Note: every value here is a machine-learned estimate of the named method's result; none was calculated or measured. Some random noise has been added.

With exchange and correlation described by estimated DFT-HSE06, the pair binding energy for neutral defects (energy cost of separating the pair) for a defect pair of hydrogen in an interstitial position and titanium in an interstitial position in ZnO is 1.47 eV.
Within estimated DFT-HSE06, the binding energy for neutral pair from neutral constituents (> 0 is attractive) for a defect pair of interstitial Hf and interstitial H in zinc-blende Si0.5Ge0.5 (an ordered alloy) comes to about 1.52 eV.
Estimated binding energy of the complex (> 0 is attractive) for neutral defects for Cd on Ge's site next to interstitial Cl in diamond-cubic Ge (Fd-3m) (estimated DFT-HSE06): 1.01 eV.
Density functional theory with estimated DFT-HSE06 puts the pair stabilization energy (energy saved by combining two neutral defects into a neutral complex) for ML MoTe2 with the Ag adatom sitting right next to an adsorbed Li atom at 1.1 eV.
The table lists the estimated DFT-HSE06 binding energy Eb (neutral pair from neutral constituents, energy cost of separating the pair) for a nitrogen atom occupying a germanium lattice site neighboring a manganese atom occupying a germanium lattice site in zinc blende SiGe (F-43m, an ordered alloy) as 2.0 eV.
